The (001) surface of KSc2InS4 (P2/m) was studied in ML-r²SCAN+rVV10, where its VBM depth below vacuum equals 2.41 eV.
A dilute Sc impurity in Sn (tin) (I41/amd) was studied in ML-r²SCAN, where its E_sol relative to the pure solute element equals -0.62 eV.
PtTe2 monolayer contacted by W(100) was studied in ML-r²SCAN+rVV10 with HSE06 band edges (remark: this method failed a lab check), where its ΦBn equals 1.22 eV.
Pm-3m TmMg(100) on top of P4mm PbTiO3(210) was studied in ML-r²SCAN+rVV10 with HSE06 band edges (remark: this method failed a lab check; 4f levels left out), where its ΦBn equals 0.27 eV.
Within ML-r²SCAN, Mo2Ta2TlSi8N16 (Cmcm) is found to have a modulus of elasticity in shear of 53 GPa.
α-In2Se3 monolayer (octahedral In down) contacted by Ag(110) was studied in ML-r²SCAN+rVV10, where its energy per unit area to separate the interface into unrelaxed slabs equals 0.91 J m⁻².
Within an ML model of a dielectric-dependent hybrid + SOC, the CaSn0.75Ge0.25O3/CaSnO3 interface grown on SrHfO3(001) (remark: this method failed a lab check) is found to have a ΔEc (CaSnO3 relative to CaSn0.75Ge0.25O3) of 0.19 eV.
the AlAs0.75Sb0.25/Hg0.4375Cd0.0625Mg0.5S0.8125Se0.125Te0.0625 interface grown on GaSb(001) was studied in ML-HSE06 + SOC (remark: this method failed a lab check), where its ΔEv (AlAs0.75Sb0.25 relative to Hg0.4375Cd0.0625Mg0.5S0.8125Se0.125Te0.0625) equals 0.96 eV.
Within ML-r²SCAN, Bi2SnZn4Sr (P4/mmm) is found to have a formation energy from the elements of -0.16 eV atom⁻¹.
ZrO2 with a crystalline HfPtC2 metal gate, interfacial oxygen 2 nm⁻² was studied in ML-r²SCAN (remark: a learned potential made the glass), where its work per unit area to separate the interface without relaxation equals 3.86 J m⁻².
A (100) slab of SrSO4 (strontium sulfate) (Pnma) was studied in ML-r²SCAN, where its surface energy σ equals 0.62 J m⁻².
The Va(F) defect in Nb6Sr3F20 (P-3m1) was studied in ML-HSE (remark: further charges may be stable), where its E(+/0) - E_VBM equals 0.89 eV.
Al7GeB18 (P4/mmm) was studied in ML-r²SCAN (remark: without LO-TO splitting), where its ω_max(Γ) equals 1008 1/cm.
Within ML-r²SCAN with HSE06 band edges, Tl on Tb's site in TbPO4 (I41/amd) (in the growth that favours it most) (remark: further charges may be stable) is found to have a ΔHf (EF = E_VBM + Eg/2) of -0.07 eV.
AlCu4Dy (P-6m2) was studied in ML-r²SCAN, where its unscreened plasma frequency equals 5.16 eV.
Within ML-r²SCAN+rVV10, a-B0.39Al0.32Hf0.29O0.658N0.658 (remark: a learned potential made the glass) is found to have a per-atom formation energy of -2.16 eV atom⁻¹.